Properties predicted by machine learning for possibly hypothetical materials (not first-principles results):

C9H19ClN2O2Te2Si (Pc) / ML-r²SCAN+rVV10 / VB1–VB2 splitting: 0.00 eV